Surrogate-model predictions

Task: estimate the surrogate HSE06 result for the 1NN complex of substitutional In on the Si site with an empty Si lattice site in 4H-SiC.
Answer: defect-pair binding energy for In_Si(-1) + v_Si(-3) → In_Si–v_Si(-4) -0.91 eV

Task: estimate the surrogate HSE06 result for substitutional W on the Hf site paired with a single Se atom replacing O at nearest-neighbour distance in monoclinic HfO2.
Answer: binding energy of the complex formed via Se_O(0) + W_Hf(0) → Se_O–W_Hf(0) 0.67 eV

Task: estimate the estimated HSE06 result for the Hf_Al-Li_i complex in wurtzite AlN (remark: shallow levels aren't counted).
Answer: (+1/0) level measured from the valence band maximum 4.54 eV

Q: What does surrogate HSE06 give for Li on Ga's site next to Sn on Ga's site in wurtzite GaN?
A: The binding energy when E_F lies at the conduction band's bottom is 1.01 eV.

Q: What does ML-predicted HSE06 give for Nb on the Zr site paired with Ti on the Zr site in monoclinic ZrO2 [P21/c]?
A: The binding energy, neutral complex from neutral partners is 0.36 eV.